Surrogate-model predictions

Crystal, Space group, System, Functional, Remark, (+/0) donor level above the valence band [eV]
wurtzite AlN, No. 186, nitrogen-site silicon neighboring aluminum-site manganese, ML-estimated HSE06, shallow levels aren't counted, 2.12